Estimates from a network trained on simulations (not calculations):

La₅InTeSe₈ (space group P2, #3)
functional: ML-r²SCAN+rVV10 shifted to the HSE06 gap
optical birefringence at 589 nm: 0.121

Al₂Zn₄Hg₅As₂O₁₇ (space group P3̄, #147)
functional: ML-r²SCAN shifted to the HSE06 gap
optical birefringence at 589 nm: 0.079

KNaMg₂P₂ (space group Cm, #8)
functional: ML-r²SCAN+rVV10 shifted to the HSE06 gap
optical birefringence at 589 nm: 0.081

RbSrAuTe (space group P4/mmm)
functional: ML-r²SCAN+rVV10 shifted to the HSE06 gap
optical birefringence at 589 nm: 0.223

Zn₃Cr₃CuCl₁₄ (space group C2, #5)
functional: ML-r²SCAN+U+rVV10 shifted to the HSE06 gap
optical birefringence at 589 nm: 0.147

Sn₅O(AsO₄)₆ (space group R3̄, #148)
functional: ML-r²SCAN shifted to the HSE06 gap
optical birefringence at 589 nm: 0.0094

AgCoCl₃ (space group Pnma, #62)
functional: ML-r²SCAN+U shifted to the HSE06 gap
optical birefringence at 589 nm: 0.028

Na₄Ca₃TiAs₂O₁₀ (space group P2₁/c, #14)
functional: ML-r²SCAN shifted to the HSE06 gap
optical birefringence at 589 nm: 0.073

C₁₂H₉I₂P₃Pb (space group Cc, #9)
functional: ML-r²SCAN+rVV10 shifted to the HSE06 gap
optical birefringence at 589 nm: 0.232

Nd₄O₄(BO₃)Cl (space group P2₁/c, #14)
functional: ML-r²SCAN shifted to the HSE06 gap
optical birefringence at 589 nm: 0.032

RaV₄O₈ (space group C2/m, #12)
functional: ML-r²SCAN+U shifted to the HSE06 gap
optical birefringence at 589 nm: 0.91

SnSi3Te4 (space group Pmn21)
functional: ML-r²SCAN+rVV10 shifted to the HSE06 gap
optical birefringence at 589 nm: 1.07